Estimates for ideal, clean interfaces

Compound	Method	Remark	Work of interfacial separation [J m-2]
AuCu3-type TmIn3(100) on a tetragonal HgCdTe2(100) [zincblende (110)] substrate	ML-predicted r2SCAN+rVV10	this method failed a lab check: work of separation	1.13
hexagonal Zn(10-10) on a hexagonal ZrNi3(10-11) substrate	ML-predicted r2SCAN+rVV10	-	3.7
orthorhombic Ta5B6(010) on an orthorhombic KO(010) substrate	ML-predicted r2SCAN+rVV10	this method failed a lab check: work of separation	0.63
tetragonal CdZnTe2(001) [zincblende (100)] on a tetragonal Bi2OS2(001) substrate	ML-predicted r2SCAN+rVV10	-	0.35